At the ML-r²SCAN+rVV10 with HSE06 band edges level, Sb (0001)/MgF₂ (110) shows a Φ_Bn of 2.87 eV.
According to ML-r²SCAN+rVV10 with HSE06 band edges, Cu (001)/CaF₂ (110) has a Φ_Bn of 4.24 eV.
According to ML-r²SCAN+rVV10 with HSE06 band edges, CuPd (110)/La₂O₃ (0001) has a Φ_Bn of 2.67 eV.
According to ML-r²SCAN+rVV10 with HSE06 band edges, Ni(111) on Ta3N5(011) (pseudobrookite structure) has a Φ_Bn of 0.27 eV.
According to ML-r²SCAN+rVV10 with HSE06 band edges, Al (111)/SnO (001) has a Φ_Bn of -0.28 eV.
At the ML-r²SCAN+rVV10 with HSE06 band edges level, TiN (001)/BaWO₄ (101) shows a Φ_Bn of 1.13 eV.
According to ML-r²SCAN+rVV10 with HSE06 band edges, CoAl (110)/baddeleyite-structured ZrO₂ (111) has a Φ_Bn of 1.34 eV.
At the ML-r²SCAN+rVV10 with HSE06 band edges level, Rh(111) on La2SiO5(100) (X1 oxyorthosilicate structure) shows a Φ_Bn of 3.17 eV.
At the ML-r²SCAN+rVV10 with HSE06 band edges level, In (101)/SnO₂ (110) shows a Φ_Bn of -0.49 eV.
According to ML-r²SCAN+rVV10 with HSE06 band edges, Fe (110)/KCl (110) has a Φ_Bn of 2.16 eV.
At the ML-r²SCAN+rVV10 with HSE06 band edges level, TiN(001) on PbWO4(101) (scheelite structure) shows a Φ_Bn of 0.84 eV.
According to ML-r²SCAN+rVV10 with HSE06 band edges, Mo (110)/YAlO₃ (001) has a Φ_Bn of 3.03 eV.